Learned estimates of DFT results for known or invented materials (not simulated directly)

We ran ML-r²SCAN+rVV10 on SbBSeS<sub>3</sub> (Cmcm) and found that its ω<sub>p</sub> is 1.67 eV.
When Sr<sub>2</sub>Mn<sub>6</sub>Ge<sub>4</sub>Ru<sub>9</sub>Au<sub>22</sub> (C2/m) is calculated with ML-r²SCAN, the ω<sub>p</sub> is 2.60 eV.
When YTmGe<sub>2</sub>P<sub>2</sub>Rh<sub>4</sub> (Cmme) is calculated with ML-r²SCAN, the ω<sub>p</sub> is 3.24 eV.
When Sb<sub>2</sub>MoSe<sub>2</sub>S<sub>4</sub> (P3m1) is calculated with ML-r²SCAN+rVV10, the ω<sub>p</sub> is 0.59 eV.
We ran ML-r²SCAN on Ba7Ga4Sn9 (Fmm2) and found that its ω<sub>p</sub> is 1.77 eV.
When Mo<sub>3</sub>Mn<sub>3</sub>N<sub>2</sub> (Cm) is calculated with ML-r²SCAN, the ω<sub>p</sub> is 1.92 eV.
We ran ML-r²SCAN on YRuP (P-62m) and found that its ω<sub>p</sub> is 3.76 eV.
We ran ML-r²SCAN on Sb<sub>2</sub>MnNi<sub>3</sub>Al<sub>4</sub> (P-4m2) and found that its ω<sub>p</sub> is 3.59 eV.
We ran ML-r²SCAN on LaZr<sub>2</sub>Co<sub>2</sub> (I4/mmm) and found that its ω<sub>p</sub> is 3.66 eV.
We ran ML-r²SCAN on Ta<sub>5</sub>V<sub>4</sub>Cu (P4/mmm) and found that its ω<sub>p</sub> is 3.51 eV.
We ran ML-r²SCAN on Ce<sub>2</sub>VCu<sub>2</sub>Ge<sub>5</sub> (Cmcm) and found that its ω<sub>p</sub> is 1.85 eV.
We ran ML-r²SCAN on LaNi3Ga4 (P4/mmm) and found that its ω<sub>p</sub> is 5.29 eV.